Estimated by a model fitted to DFT

| formula | space group | system | functional | remark | result |
|---|---|---|---|---|---|
| 4H-SiC | - | complex of the C vacancy and a single Fe interstitial at nearest-neighbour separation | ML-HSE06 | shallow levels aren't counted | transition level above valence band (0/-1) 2.45 eV |
| monoclinic HfO2 | P21/c | Al on Hf's site next to interstitial vanadium (V, which isn't a vacancy) | ML-estimated HSE06 | shallow levels aren't counted | (3+/2+) CTL above the VBM 0.04 eV |